Estimated by a model fitted to DFT

Pm-3m LaPd3(110) on P63/mmc SrIn2P2(10-10) / ML-estimated r2SCAN+rVV10 (remark: this method failed a lab check: work of separation) / W_sep: 1.8 J m-2
I4/mmm NbGa3(001) on Pna21 ZnGeN2(010) / ML-estimated r2SCAN+rVV10 (remark: this method failed a lab check: work of separation) / W_sep: 2.3 J m-2
cubic ScAuSn (110) on top of orthorhombic LaGaO3 (001) / ML-estimated r2SCAN+rVV10 / W_sep: 1.6 J m-2
cubic Si (110) on top of cubic Mg2Sn (110) / ML-estimated r2SCAN+rVV10 / W_sep: 1.5 J m-2
CsCl-type NdZn (100) on top of monoclinic BiVO4 (010) / ML-estimated r2SCAN+rVV10 (remark: this method failed a lab check: work of separation) / W_sep: 2.7 J m-2
CoAl (110)–zircon-type ScPO4 (100) interface / ML-estimated r2SCAN+rVV10 (remark: this method failed a lab check: a work of adhesion's change between two substrates) / W_sep: 0.6 J m-2
Pt(111) on BeAl2O4(101) (olivine structure) / ML-estimated r2SCAN+rVV10 (remark: this method failed a lab check: a work of adhesion's change between two substrates) / W_sep: 1.4 J m-2
hexagonal NbSe2 (0001) on top of hexagonal perovskite Ba5Nb4O15 (0001) / ML-estimated r2SCAN+rVV10 (remark: this method failed a lab check: work of separation) / W_sep: 0.5 J m-2
fcc Cu (100) on top of tetragonal K2MgH4 (001) / ML-estimated r2SCAN+rVV10 (remark: this method failed a lab check: work of separation) / W_sep: 0.7 J m-2
hexagonal CuS (0001) on top of fcc Al (110) / ML-estimated r2SCAN+rVV10 / W_sep: 1.6 J m-2
cubic La (110) on top of tetragonal WSi2 (101) / ML-estimated r2SCAN+rVV10 / W_sep: 3.1 J m-2
Pm-3m TbZn(100) on P63/mmc Sr(10-10) / ML-estimated r2SCAN+rVV10 / W_sep: 1.4 J m-2
orthorhombic Pd7Se4 (010) on top of hexagonal Mg (10-10) / ML-estimated r2SCAN+rVV10 / W_sep: 2.8 J m-2
Im-3m Nb(110) on Fm-3m Ir(111) / ML-estimated r2SCAN+rVV10 / W_sep: 5.9 J m-2
trigonal Ta2C (0001) on top of α-Ti3AlC2 (0001) / ML-estimated r2SCAN+rVV10 / W_sep: 5.5 J m-2
tetragonal Hf5Te4 (110) on top of orthorhombic MoO3 (100) / ML-estimated r2SCAN+rVV10 (remark: this method failed a lab check: work of separation) / W_sep: 1.4 J m-2
cubic Laves phase PrPt2 (111) on top of cubic V3Si (100) / ML-estimated r2SCAN+rVV10 / W_sep: 3.7 J m-2
P63/mmc Zn(10-10) on Pnma BaI2(101) / ML-estimated r2SCAN+rVV10 (remark: this method failed a lab check: work of separation) / W_sep: 0.3 J m-2
trigonal TiSe2 (0001) on top of trigonal InSiTe3 (0001) / ML-estimated r2SCAN+rVV10 (remark: this method failed a lab check: work of separation) / W_sep: 0.3 J m-2
tetragonal Ni2B (110) on top of scheelite-type ZrGeO4 (001) / ML-estimated r2SCAN+rVV10 (remark: this method failed a lab check: work of separation) / W_sep: 1.5 J m-2
orthorhombic InSbS3 (001) on top of tetragonal InPS4 (100) / ML-estimated r2SCAN+rVV10 / W_sep: 0.2 J m-2
tetragonal Co2B (101) on top of trigonal HfSe2 (0001) / ML-estimated r2SCAN+rVV10 (remark: this method failed a lab check: work of separation) / W_sep: 1 J m-2
cubic Mo3Si (100) on top of bcc V (110) / ML-estimated r2SCAN+rVV10 / W_sep: 5.2 J m-2
hexagonal LaGa2 (10-12) on top of tetragonal NbP (001) / ML-estimated r2SCAN+rVV10 / W_sep: 2.8 J m-2
cubic TiN (100) on top of trigonal SrMg2As2 (10-11) / ML-estimated r2SCAN+rVV10 (remark: this method failed a lab check: work of separation) / W_sep: 0.7 J m-2
tetragonal CdZnTe2 (100) [zincblende (110)] on top of rhombohedral MoS2 (0001) / ML-estimated r2SCAN+rVV10 / W_sep: 0.2 J m-2
monoclinic ScAl3N4 (010) [wurtzite (11-20)] on top of orthorhombic InGaN2 (010) [wurtzite (10-10)] / ML-estimated r2SCAN+rVV10 / W_sep: 1.9 J m-2
hexagonal PtSn (10-10) on top of FeB-type ZrGe (010) / ML-estimated r2SCAN+rVV10 / W_sep: 1.8 J m-2
Pnma TiSi(110) on Pm-3m SrMg(110) / ML-estimated r2SCAN+rVV10 / W_sep: 1.8 J m-2
tetragonal CoSn2 (101) on top of tetragonal CuAu (101) / ML-estimated r2SCAN+rVV10 / W_sep: 2 J m-2
P6/mmm TaB2(0001) on Pm-3m AuZn(110) / ML-estimated r2SCAN+rVV10 / W_sep: 3.9 J m-2
P-3m1 Ni2In3(10-10) on Pnnm CaBr2(100) / ML-estimated r2SCAN+rVV10 (remark: this method failed a lab check: work of separation) / W_sep: 0.4 J m-2